Estimated by a model fitted to DFT

Within ML-predicted DFT-HSE06, substitutional Sn on the Si site adjacent to substitutional Sb on the Si site in 4H-SiC is found to have a pairing energy (Sb(Si)^{+} + Sn(Si)^{0} -> (Sb(Si)-Sn(Si))^{+}, energy cost of separating the pair) of -0.13 eV. Within ML-estimated DFT-HSE06, migration of the Sr(Al)–V(Al) pair in θ-Al2O3 (charge state -4) is found to have a migration barrier of 3.03 eV. Within surrogate DFT-HSE06, substitutional Ti on the Hf site adjacent to substitutional Sr on the Zr site in ordered Hf0.5Zr0.5O2 (#7) (ordered alloy) is found to have a pairing energy (Sr(Zr)^{+} + Ti(Hf)^{0} -> (Sr(Zr)-Ti(Hf))^{+}, energy cost of separating the pair) of 0.64 eV. A N interstitial adjacent to substitutional Ga in Ge was studied in ML-DFT-HSE06, where its pairing energy (n-type limit, E_F = E_c, energy cost of separating the pair) equals 0.12 eV. Within estimated DFT-HSE06, a F interstitial adjacent to substitutional Ba on the W site in tungstenite (WS2) (#194) is found to have a pairing energy (Ba(W)^{-} + F(i)^{-} -> (Ba(W)-F(i))^{2-}, energy cost of separating the pair) of 0.46 eV. Mo on Hf's site next to interstitial F in HfO2 (Pca21) was studied in ML-predicted DFT-HSE06, where its pairing energy (E_F = E_v + E_g/2, energy cost of separating the pair) equals 0.37 eV. Within surrogate DFT-HSE06, interstitial Cu next to interstitial K in rutile TiO2 (P42/mnm) (remark: shallow levels aren't counted) is found to have a (+/2+) CTL above the VBM of 3.19 eV. Fe migration by the interstitial mechanism in GaN (P63mc) (wurtzite, charge +3) was studied in ML-estimated DFT-HSE06, where its migration barrier equals 1.58 eV. Substitutional Si on the B site adjacent to substitutional Nb on the B site in cubic BAs was studied in ML-predicted DFT-HSE06 (remark: shallow levels aren't counted), where its (2+/3+) CTL above the VBM equals 0.07 eV. A H interstitial adjacent to substitutional Mn on the In site in bixbyite In2O3 (#206) was studied in ML-predicted DFT-HSE06, where its pairing energy (Mn(In)^{+} + H(i)^{+} -> (Mn(In)-H(i))^{2+}, energy cost of separating the pair) equals -0.27 eV. Substitutional Re on the Ga site adjacent to substitutional Br on the As site in GaAs was studied in surrogate DFT-HSE06 (remark: shallow levels aren't counted), where its (+/2+) CTL above the VBM equals 0.64 eV. Substitutional As on the Zn site adjacent to substitutional Al on the Zn site in ZnO was studied in estimated DFT-HSE06, where its pairing energy (neutral defects, energy cost of separating the pair) equals -0.44 eV. Nb migration by the interstitial mechanism in GaP (F-43m) (zinc-blende, charge +3) was studied in ML-predicted DFT-r2SCAN, where its migration barrier equals 1.73 eV. Within estimated DFT-HSE06, Al on B's site next to interstitial K in BN (F-43m) is found to have a pairing energy (neutral defects, energy cost of separating the pair) of 0.1 eV. Mo migration by the interstitial mechanism in ZrO2 (P42/nmc) (tetragonal, charge +3) was studied in ML-DFT-r2SCAN, where its migration barrier equals 2.42 eV. Within ML-predicted DFT-HSE06, an O monovacancy adjacent to substitutional Hf on the Ce site in ceria (CeO2) (#225) (remark: shallow levels aren't counted) is found to have a (+/2+) CTL above the VBM of 2.91 eV.